| Compound | Symmetry | System | Method | Remark | Result |
|---|---|---|---|---|---|
| Ca2P4IrPt | P2/m | - | ML-r2SCAN | - | estimated E_gap 0.00 eV |
| Rb2Ti2O5 (rubidium dititanate) | C2/m | - | ML-HSE06 | - | estimated E_gap 5.09 eV |
| HgNaPS4 | I-4 | - | ML-r2SCAN+rVV10 | - | bulk elastic modulus 26.9 GPa |
| HfAs2O7 (hafnium pyroarsenate) | P-1 | - | ML-HSE06, on the structure from r2SCANh | - | electronic contribution to the relative permittivity at the HSE06 level 2.84 |
| CoGe (cobalt monogermanide) | C2/m | pair of Co_Ge and Ge_Co antisite defects, charge: 0 | ML-r2SCAN | - | energy cost of swapping two nearby atoms 1.96 eV |
| SiOTe | C2 | - | ML-r2SCAN+rVV10 | - | bulk elastic modulus 19.6 GPa |
| ZnTi/amorphous HfO2, with 2 interfacial O atoms per nm² | - | - | ML-r2SCAN | a learned potential made the glass; this method failed a lab check | effective gate work function φ_m,eff 3.76 eV |
| AgAlAsO4F | C2/c | at 300 K | ML-r2SCAN | - | isotopically pure κ_ph 3.6 W/mK |
| Ti3GeO8 | Immm | gold interstitial (Au_i) | an ML model of the study of a defect (r2SCAN, against HSE06's band edges) | further charges may be stable | E_form (mid-gap Fermi level, growth conditions favoring the defect) 4.99 eV |
| amorphous Si29Ge12Te25Se34 | - | - | ML-r2SCAN+D3 | a learned potential made the glass | formation energy E_f -0.15 eV/atom |
| bilayer Ni(SH)2 | - | - | ML-r2SCAN+rVV10 | this method failed a lab check | interlayer separation energy 0.445 J m-2 |
| MoO3(100) covered by Pd(111) | - | - | ML-r2SCAN+rVV10 | this method failed a lab check | work of separation (WoS) 0.72 J m-2 |
| Zr2Ni2InBi intermetallic | I-42d | (1 1 1)-oriented surface | ML-r2SCAN | - | surface energy γ 1.76 J m-2 |
| Cu3Co6Mg4Sr7BaO29 | P3m1 | - | ML-r2SCAN+U | - | intraband plasma frequency 1.45 eV |
| P4/nmm AcOCl(001) on P4/nmm BiOF(001) | - | - | ML-r2SCAN+rVV10 with HSE06 band edges | - | barrier height for holes going from AcOCl to BiOF 0.61 eV |
| non-crystalline Si–Sb–Se–S (46 at.% Si, 4 at.% Sb, 39 at.% Se and 11 at.% S) | - | - | an ML model of a learned potential | - | ρ 3.14 g/cm3 |